Sr2Ca2PaSnO12 (P-1) was studied in ML-r2SCAN, where its hole effective mass mp* equals 7 m_e.
La4O7Si2Te3 (I41/amd, tetragonal) was studied in ML-r2SCAN, where its hole effective mass mp* equals 0.9 m_e.
Within ML-r2SCAN, Cs2F6IrK (Fm-3m, cubic) is found to have a hole effective mass mp* of 26 m_e.
Within ML-r2SCAN, Mg31ZnO32 (P4/mmm) is found to have a hole effective mass mp* of 3.0 m_e.
Within ML-r2SCAN+rVV10, Ba2CaRb3Sb3 (I-43m, cubic) is found to have a hole effective mass mp* of 1.7 m_e.
Within ML-r2SCAN, RbLi6SbO6 (R-3m) is found to have a hole effective mass mp* of 2.2 m_e.
Within ML-r2SCAN+U+rVV10, Ga3MnNa3O8 (R-3m, rhombohedral) is found to have a hole effective mass mp* of 2.8 m_e.
AgLa5Se8 (I-4, tetragonal) was studied in ML-r2SCAN+rVV10, where its hole effective mass mp* equals 1.0 m_e.
Br9CaCs3Zn2 (P-3m1, trigonal) was studied in ML-r2SCAN+rVV10, where its hole effective mass mp* equals 1.5 m_e.
Ba6O7Sn2Te3W (P-1, triclinic) was studied in ML-r2SCAN+rVV10, where its hole effective mass mp* equals 2.1 m_e.
Within ML-r2SCAN+rVV10, AgAlSeTe (Cc, monoclinic) is found to have a hole effective mass mp* of 0.7 m_e.
Within ML-r2SCAN, F6IrKRb2 (Fm-3m, cubic) is found to have a hole effective mass mp* of 21 m_e.
C12H22B12I12N4 (P-1, triclinic) was studied in ML-r2SCAN+rVV10, where its hole effective mass mp* equals 4 m_e.
ZnScNb2N5 (C2/c) was studied in ML-r2SCAN+rVV10, where its hole effective mass mp* equals 0.8 m_e.
BaMnO8P2 (P-3, trigonal) was studied in ML-r2SCAN, where its hole effective mass mp* equals 4 m_e.
O6P8S3SeTe2 (P-3m1, trigonal) was studied in ML-r2SCAN+rVV10, where its hole effective mass mp* equals 1.0 m_e.
Cr4O15Y2 (P21/c, monoclinic) was studied in ML-r2SCAN, where its hole effective mass mp* equals 16 m_e.
AgInI4 (P21/c) was studied in ML-r2SCAN+rVV10, where its hole effective mass mp* equals 1.7 m_e.
Within ML-r2SCAN, AlO5SrTa (C2/c, monoclinic) is found to have a hole effective mass mp* of 2.8 m_e.
Within ML-r2SCAN+rVV10, K4Na2Li3Ta2NbSe12 (P-42m) is found to have a hole effective mass mp* of 2.0 m_e.
Within ML-r2SCAN, Cs2F12GePt2 (P21/m, monoclinic) is found to have a hole effective mass mp* of 15 m_e.
Within ML-r2SCAN, BaHLiNb2O7 (Ama2, orthorhombic) is found to have a hole effective mass mp* of 2.8 m_e.
BiFO2Sr (P21/m, monoclinic) was studied in ML-r2SCAN, where its hole effective mass mp* equals 1.8 m_e.
Dy2O6W (P1, triclinic) was studied in ML-r2SCAN, where its hole effective mass mp* equals 5 m_e.